Estimates for ideal, clean interfaces

Calculations on scandium digermanide (010)/zirconium digermanide (010) with ML-estimated r2SCAN+rVV10 yield a separation work of 3.68 J m-2.
With ML-estimated r2SCAN+rVV10, we obtain for aluminum nitride (10−10) (wurtzite structure) with a calcium(111) overlayer (remark: this method failed its lab check) an ideal work of separation (W<sub>sep</sub>) of 1.76 J m-2.
Calculations on V<sub>3</sub>B<sub>2</sub>(201)/tricalcium tungstate (010) with ML-estimated r2SCAN+rVV10 (remark: this method failed a lab check: work of separation) yield a separation work of 2.58 J m-2.
Calculations on tin telluride (110)/silicon(110) with ML-estimated r2SCAN+rVV10 yield a separation work of 1.11 J m-2.
Calculations on YPd<sub>3</sub>(110)/bismuth indate (010) with ML-estimated r2SCAN+rVV10 (remark: this method failed a lab check: work of separation) yield a separation work of 2.52 J m-2.
With ML-estimated r2SCAN+rVV10, we obtain for P4/mmm NbIr(101) on C2/c LuNbO4(110) (remark: this method failed a lab check: work of separation) a separation work of 1.96 J m-2.
With ML-estimated r2SCAN+rVV10, we obtain for RbSmO<sub>2</sub>(0001)/thallium iodide (001) a separation work of 0.25 J m-2.
Calculations on P63/mmc C(0001) on F-43m LuNiSb(100) with ML-estimated r2SCAN+rVV10 (remark: this method failed a lab check: work of separation) yield a separation work of 0.53 J m-2.
With ML-estimated r2SCAN+rVV10, we obtain for magnesium aluminate (100)/calcium zirconate (010) a separation work of 2.54 J m-2.
Calculations on Ba<sub>2</sub>NF(10-14)/LaAsTe(001) with ML-estimated r2SCAN+rVV10 yield a separation work of 1.18 J m-2.
With ML-estimated r2SCAN+rVV10, we obtain for Pnma GdScO3(100) on Pm-3m PbTiO3(100) a separation work of 2.17 J m-2.
Calculations on Cr<sub>3</sub>C(010)/nickel germanide (001) with ML-estimated r2SCAN+rVV10 yield a separation work of 4.22 J m-2.
With ML-estimated r2SCAN+rVV10, we obtain for aluminum(100)/yttrium oxyfluoride (0001) (remark: this method failed a lab check: work of separation) a separation work of 0.34 J m-2.
Calculations on Zr<sub>2</sub>Ni(211)/VNi<sub>3</sub>(101) with ML-estimated r2SCAN+rVV10 yield a separation work of 4.89 J m-2.
Calculations on Nb<sub>3</sub>Se<sub>4</sub>(11-20)/Nb<sub>21</sub>S<sub>8</sub>(100) with ML-estimated r2SCAN+rVV10 yield a separation work of 2.08 J m-2.
Calculations on C2/m Pt3Si(10-1) on Cmc21 Ge2ON2(100) with ML-estimated r2SCAN+rVV10 (remark: this method failed a lab check: work of separation) yield a separation work of 2.47 J m-2.
With ML-estimated r2SCAN+rVV10, we obtain for lanthanum dihydride (111)/nickel germanide (101) a separation work of 2.21 J m-2.
With ML-estimated r2SCAN+rVV10, we obtain for Ag<sub>3</sub>Sn(001)/KYS<sub>2</sub>(10-11) (remark: this method failed a lab check: work of separation) a separation work of 0.44 J m-2.
With ML-estimated r2SCAN+rVV10, we obtain for Mn<sub>3</sub>Ga(001)/strontium tungstate (001) (remark: this method failed a lab check: work of separation) a separation work of 1.16 J m-2.
With ML-estimated r2SCAN+rVV10, we obtain for discandium carbide (0001)/LiTa<sub>3</sub>O<sub>8</sub>(110) (remark: this method failed a lab check: work of separation) a separation work of 2.32 J m-2.
With ML-estimated r2SCAN+rVV10, we obtain for NbIr(110)/copper(I) sulfide (100) (remark: this method failed a lab check: work of separation) a separation work of 2.23 J m-2.
With ML-estimated r2SCAN+rVV10, we obtain for tin monosulfide (100)/MgBe<sub>2</sub>N<sub>2</sub>(0001) a separation work of 0.38 J m-2.
With ML-estimated r2SCAN+rVV10, we obtain for zinc chloride (110)/RbErS<sub>2</sub>(10-11) a separation work of 0.73 J m-2.
Calculations on zirconium dodecaboride (100)/zirconium disilicide (001) with ML-estimated r2SCAN+rVV10 yield a separation work of 2.82 J m-2.